Surrogate-model predictions

orthorhombic Y3Ge5(011)/rock-salt LiF(100) interface by surrogate r2SCAN+rVV10 (remark: this method failed a lab check: work of separation) -> work of separation 0.59 J/m²
rhombohedral PdCoO2(0001)/tetragonal Mo2B(101) interface by surrogate r2SCAN+rVV10 -> work of separation 5.16 J/m²
α-Po(100)/β-Mo2N(001) interface by surrogate r2SCAN+rVV10 -> work of separation 1.68 J/m²
hexagonal NbB2(10-11)/orthorhombic ThSe2(101) interface by surrogate r2SCAN+rVV10 (remark: this method failed a lab check: work of separation) -> work of separation 0.94 J/m²
film of Be(0001) on Pb-terminated PbTiO3(100) by surrogate r2SCAN+rVV10 (remark: this method failed a lab check: a work of adhesion's change between two substrates) -> work of separation 0.59 J/m²
R-3m Pt3Te4(0001) on P-3m1 Nd2O2S(0001) by surrogate r2SCAN+rVV10 (remark: this method failed a lab check: work of separation) -> work of separation 0.64 J/m²
Fm-3m Cu(111) on P21/m TaS3(10-2) by surrogate r2SCAN+rVV10 -> work of separation 0.98 J/m²
film of Al3Sc(111) on TiB(101) by surrogate r2SCAN+rVV10 (remark: this method has passed no lab check, and failed one on pairs that react) -> work of separation 3.29 J/m²